Calculated results with some random noise added

Q: What does approximate hybrid DFT (HSE06) give for Ca on Hf's site next to N on O's site in monoclinic HfO2 [P21/c] (remark: the host may rearrange around Ca_Hf(0))?
A: The binding energy (positive if they attract) (between neutral defects) is 2.15 eV.